Neural-network predictions for possibly hypothetical materials (not simulated directly):

## GaLaPPt2 [P4/nmm, tetragonal]
ML-r²SCAN results
small-sphere absorption in water over the 700–1350 nm range: 8.6 μm²/μm³

## Sr3AlHf2O9 [P-3m1]
ML-r²SCAN results
imaginary part of the relative permittivity at 633 nm: 0.9

## Ba4GaO12W3 [Im-3m, cubic]
ML-r²SCAN results
position of the reflectivity dip: 575 nm

## Ca3H12Rh2 [P-3m1, trigonal]
ML-r²SCAN results
energy separation between the two highest valence bands: 0.006 eV

## YAg7Zn5 [Imm2]
ML-r²SCAN results
DOS at EF: 0.367 per eV per atom

## Nb3SeBr6Cl [P3m1]
ML-r²SCAN+rVV10 shifted to the HSE06 gap results
predicted absorption onset relative to the band gap: 0.005 eV

## CaLa2Ag6 [P2]
ML-r²SCAN results
ε2^inter(1.5 eV): 19.6

## BaPt2Au [Pmmn]
ML-r²SCAN results
ωp,max: 4.72 eV

## Na3O3Sb [I-43m, cubic], 300 K
ML-r²SCAN results
50% quantile of the κL-weighted phonon frequency distribution: 46.5 cm⁻¹

## AlxGa1−xP (x = 0.6875)/In0.0625Al0.9375As0.0625P0.9375 heterojunction, strained to GaP (001)
ML-HSE06 + spin-orbit coupling results
predicted bandgap of the second layer: 2.07 eV

## Ca2MgOSc [P4/mmm, tetragonal]
ML-r²SCAN results
D(EF): 0.527 per eV per atom

## Al4PtRu3 [Pmmm, orthorhombic]
ML-r²SCAN results
minimum Drude plasma frequency over polarization directions: 5.09 eV

## Nb5InAl2 [I4/mcm]
ML-r²SCAN results
Ranganathan–Ostoja-Starzewski anisotropy index: 0.34

## Ag2Cl6NaY [R3, rhombohedral]
ML-r²SCAN+rVV10 shifted to the HSE06 gap results
static refractive index n(0): 1.81

## Ag4Cr9Ni3S4 [Pm-3m, cubic]
ML-r²SCAN results
vt: 2.65 km/s

## InSr2Y6 [Immm, orthorhombic]
ML-r²SCAN results
lowest plasma frequency ωp: 0.94 eV